Surrogate-model predictions

Within ML-DFT-HSE06, a defect pair of germanium incorporated on the aluminum sublattice and a sodium interstitial defect in AlN is found to have a binding energy for p-type limit, EF = Ev (isolated defects minus complex) of -0.54 eV.